Surrogate-model predictions

At the surrogate r2SCAN level, Ga-site Ba with an adjacent Ga vacancy [-4] in zinc-blende GaP shows a diffusion barrier of 2.51 eV.
At the ML-estimated r2SCAN level, the +2 state of C_i in Al2O3 (R-3c) (corundum) shows a migration barrier of 2.98 eV.